A fitted model's guesses for possibly hypothetical materials (not simulated directly)

a-Ge26As17Se57 (at.%); ML-r2SCAN+D3 (remark: a learned potential made the glass); formation energy -0.11 eV atom⁻¹
amorphous As34Sb9Se57; ML-r2SCAN+D3 (remark: a learned potential made the glass); formation energy -0.05 eV atom⁻¹
amorphous Si84Sc16 oxynitride with 28% N; ML-r²SCAN (remark: a learned potential made the glass); formation energy -2.42 eV atom⁻¹
a-(SiO2)0.864(Ta2O5)0.136; ML-r²SCAN (remark: a learned potential made the glass); formation energy -2.93 eV atom⁻¹
amorphous Sb30Ga11Se44Te15; ML-r2SCAN+D3 (remark: a learned potential made the glass); formation energy -0.25 eV atom⁻¹
a-Ga9Ge41Te21Se29 (at.%); ML-r2SCAN+D3 (remark: a learned potential made the glass); formation energy -0.11 eV atom⁻¹
a-Al0.65Si0.35O1.02N0.44; ML-r²SCAN (remark: a learned potential made the glass); formation energy -2.42 eV atom⁻¹
a-Sb15Te36Se49 (at.%); ML-r2SCAN+D3 (remark: a learned potential made the glass); formation energy 0.00 eV atom⁻¹
amorphous Si48Al45Sc7 oxide; ML-r²SCAN (remark: a learned potential made the glass); formation energy -3.05 eV atom⁻¹
a-As28Sb16Te29Se27 (at.%); ML-r2SCAN+D3 (remark: a learned potential made the glass); formation energy 0.00 eV atom⁻¹
amorphous Ge40Sb11Se49; ML-r2SCAN+D3 (remark: a learned potential made the glass); formation energy -0.10 eV atom⁻¹
amorphous Mg42S30Al17Ta11 oxide; ML-r²SCAN (remark: a learned potential made the glass); formation energy -2.81 eV atom⁻¹
a-(SiO2)0.726(La2O3)0.223(Ta2O5)0.051; ML-r²SCAN (remark: a learned potential made the glass); formation energy -3.23 eV atom⁻¹
a-Mg9Sb30Te16Se45 (at.%); ML-r2SCAN+D3 (remark: a learned potential made the glass); formation energy -0.28 eV atom⁻¹
a-Si0.66La0.34O1.24N0.39; ML-r²SCAN (remark: a learned potential made the glass); formation energy -2.73 eV atom⁻¹
a-Ge9Sb23Te68 (at.%); ML-r2SCAN+D3 (remark: a learned potential made the glass); formation energy 0.02 eV atom⁻¹
a-Ga35Ge17Sb12Te36 (at.%); ML-r2SCAN+D3 (remark: a learned potential made the glass); formation energy -0.15 eV atom⁻¹
amorphous Ga60Sr40 oxynitride with 28% N; ML-r²SCAN (remark: a learned potential made the glass); formation energy -2.06 eV atom⁻¹
a-(Al2O3)0.463(SiO2)0.347(Ta2O5)0.165(Y2O3)0.025; ML-r²SCAN (remark: a learned potential made the glass); formation energy -3.06 eV atom⁻¹
amorphous Si89Mn11 oxynitride with 18% N; ML-r²SCAN (remark: a learned potential made the glass); formation energy -2.48 eV atom⁻¹
a-Si0.55Sc0.24Al0.13La0.08O1.06N0.48; ML-r²SCAN (remark: a learned potential made the glass); formation energy -2.57 eV atom⁻¹
a-(SiO2)0.601(Y2O3)0.266(Al2O3)0.133; ML-r²SCAN (remark: a learned potential made the glass); formation energy -3.31 eV atom⁻¹
a-As30Sb7Te13Se50 (at.%); ML-r2SCAN+D3 (remark: a learned potential made the glass); formation energy -0.02 eV atom⁻¹
a-Ge8As29Se63 (at.%); ML-r2SCAN+D3 (remark: a learned potential made the glass); formation energy -0.07 eV atom⁻¹
a-Si22Sb8Se37S33 (at.%); ML-r2SCAN+D3 (remark: a learned potential made the glass); formation energy -0.39 eV atom⁻¹
a-Si22Sb7Te11S60 (at.%); ML-r2SCAN+D3 (remark: a learned potential made the glass); formation energy -0.43 eV atom⁻¹
amorphous As35Sb12Se53; ML-r2SCAN+D3 (remark: a learned potential made the glass); formation energy -0.05 eV atom⁻¹
a-(MgO)0.44(SiO2)0.37(SrO)0.19; ML-r²SCAN (remark: a learned potential made the glass); formation energy -3.03 eV atom⁻¹
amorphous Ge50Ce28Ta22 oxynitride with 18% N; ML-r²SCAN (remark: a learned potential made the glass); formation energy -2.18 eV atom⁻¹
a-Ga7Ge18As47Se28 (at.%); ML-r2SCAN+D3 (remark: a learned potential made the glass); formation energy -0.08 eV atom⁻¹
amorphous Al54Si42Ta4 oxynitride with 39% N; ML-r²SCAN (remark: a learned potential made the glass); formation energy -2.22 eV atom⁻¹
a-Ga13Ge9Te65Se13 (at.%); ML-r2SCAN+D3 (remark: a learned potential made the glass); formation energy -0.09 eV atom⁻¹